formula, space group, case, functional, VBM depth below vacuum [eV]
ordered MgTe0.25S0.75, R3m, (11-20) face, ML-r2SCAN+rVV10, 5.55